Estimated by a model fitted to DFT

Compound & Space group & System & Method & Result \\
\hline
alpha-quartz SiO2 & P3221 & F interstitial paired with interstitial Na & ML-estimated HSE06 & charge-conserving binding energy for F_i(0) + Na_i(+1) → F_i–Na_i(+1) 0.25 eV \\
zinc-blende GaP & F-43m & N at a site normally held by P and substitutional In on the Ga site on neighbouring sites & ML-HSE06 & fixed-charge binding energy for In_Ga(0) + N_P(0) → In_Ga–N_P(0) 0.25 eV \\
β-Ga2O3 & - & nearest-neighbor pair of an extra, interstitial F atom and an As atom occupying an O site & surrogate HSE06 & fixed-charge binding energy for As_O(+4) + F_i(0) → As_O–F_i(+4) 2.58 eV \\
wurtzite GaN & - & Mn on Ga's site next to Y on Ga's site & estimated HSE06 & binding energy of the neutral pair 0.24 eV \\
wurtzite AlN & - & Fe_Al-Li_Al pair & ML-estimated HSE06 & energy lowering upon pairing, Fe_Al(0) + Li_Al(0) → Fe_Al–Li_Al(0) 0.4 eV \\
monoclinic HfO2 & - & complex of B on the Hf site and a Cr_i interstitial & ML-predicted HSE06 & stabilization energy of the pair in B_Hf(-1) + Cr_i(+4) → B_Hf–Cr_i(+3) 3.25 eV \\
zinc-blende InP & - & Ti occupying one In site adjacent to the Na_In substitutional defect & surrogate HSE06 & binding energy at E_F = mid-gap 0.73 eV \\
bulk 2H-MoS2 & - & first-neighbour pair formed by substitutional Re on the Mo site and Zn occupying one Mo site & estimated HSE06 & binding energy of the -1 complex 0.94 eV \\
HfZrO4 & Pc & V_O-Cr_i complex, an ordered alloy & ML-predicted HSE06 & charge-conserving binding energy for v_O(+1) + Cr_i(+1) → v_O–Cr_i(+2) 1.06 eV \\
zinc-blende GaSb & - & In substituting for Ga and the I-on-Sb substitution side by side & ML-HSE06 & binding energy of the +2 complex 0.13 eV \\
silicon & - & Cr at an interstitial site immediately neighbouring one Bi atom in place of a host Si atom & surrogate HSE06 & binding energy of the pair in charge state +2 -0.31 eV \\
zinc-blende CdTe & - & O substituting for Te paired with interstitial H & estimated HSE06 & equilibrium binding energy at mid-gap 0.86 eV \\
2H-WSe2 & - & complex of boron in place of one tungsten atom and an extra, interstitial hydrogen atom & ML-estimated HSE06 & binding energy associated with B_W(-3) + H_i(+1) → B_W–H_i(-2) 1.97 eV \\
cubic GaAs & - & complex of silver substituting for gallium and tellurium replacing an arsenic atom & ML-HSE06 & complex binding energy with E_F at the conduction band's bottom 0.83 eV \\
wurtzite ZnO & - & complex of P at a site normally held by O and the Cu-on-Zn substitution at nearest-neighbour separation & ML-estimated HSE06 & binding energy (positive if they attract) (Fermi level at the valence band's top) 1.22 eV \\
cubic ZnTe & - & nearest-neighbor pair of a Mn interstitial and a F_i interstitial & surrogate HSE06 & binding energy in the neutral charge state 1.98 eV \\
ceria (CeO2) & - & P at a site normally held by Ce immediately neighbouring Sn on the Ce sublattice & ML-predicted HSE06 & reaction energy gain for P_Ce(-1) + Sn_Ce(-1) → P_Ce–Sn_Ce(-2) 0.29 eV \\
4H-SiC & - & Cu at an interstitial site paired with a single Ga atom replacing Si at nearest-neighbour distance & estimated HSE06 & binding energy of the pair in charge state 0 0.8 eV \\
rutile SnO2 & - & first-neighbour pair formed by one C atom in an interstitial position and Ti occupying one Sn site & ML-predicted HSE06 & energy lowering upon pairing, Ti_Sn(0) + C_i(+2) → Ti_Sn–C_i(+2) 0.86 eV \\
bixbyite In2O3 & Ia-3 & 1NN complex of Al at a site normally held by In with Mo on the In sublattice & surrogate HSE06 & binding energy of the pair in charge state +2 0.13 eV \\
zinc-blende SiGe & - & nearest-neighbor pair of a Pd_Si substitution and a Be_Ge substitution, an ordered alloy & surrogate HSE06 & equilibrium binding energy at the conduction band's bottom -0.32 eV \\
cubic ZnS & - & Li on Zn's site next to Sc on Zn's site & ML-HSE06 & binding energy (positive if they attract) (between neutral defects) 3.67 eV \\
fluorite CaF2 & - & La occupying one Ca site in the first coordination shell of the K interstitial & ML-estimated HSE06 & fixed-charge binding energy (q = 0) 0.79 eV \\
MgO & Fm-3m & B_Mg-Be_Mg pair & surrogate HSE06 & binding energy with the Fermi level at mid-gap 0.75 eV \\
hexagonal La2O3 & P-3m1 & Sb_La-Sc_La complex & estimated HSE06 & reaction energy gain for Sb_La(-2) + Sc_La(0) → Sb_La–Sc_La(-2) 0.26 eV \\
diamond-cubic Ge & Fd-3m & Te on the Ge site paired with an extra, interstitial H atom & estimated HSE06 & binding energy with pair and constituents neutral 1.82 eV \\
crystalline InGaZnO4, with Ga and Zn ordered in rows & - & Be-on-In substitution paired with a single Sb atom replacing Zn at nearest-neighbour distance & ML-predicted HSE06 & E_B (neutral) 2.88 eV \\
α-quartz GeO2 & P3121 & first-neighbour pair formed by one Cl atom in an interstitial position and one F atom in place of a host O atom & ML-predicted HSE06 & binding energy (positive if they attract) (F_O(+1) + Cl_i(-1) → F_O–Cl_i(0)) 2.63 eV \\
alpha-SnO & P4/nmm & 1NN complex of a single S atom replacing O with K at a site normally held by Sn & ML-estimated HSE06 & energy gain upon K_Sn(-1) + S_O(0) + h⁺ → K_Sn–S_O(0) 0.28 eV \\
bromellite (BeO) & - & Ca on Be's site next to interstitial Na & estimated HSE06 & binding energy for Ca_Be(0) + Na_i(-1) → Ca_Be–Na_i(-1) 1.37 eV \\
BN & F-43m & complex of Si substituting for B and interstitial Fe & estimated HSE06 & binding energy (positive if they attract) (Fermi level at mid-gap) -0.81 eV \\
rutile TiO2 & - & Ta on Ti's site next to interstitial O & ML-estimated HSE06 & charge-conserving binding energy for Ta_Ti(+1) + O_i(-2) → Ta_Ti–O_i(-1) 0.14 eV \\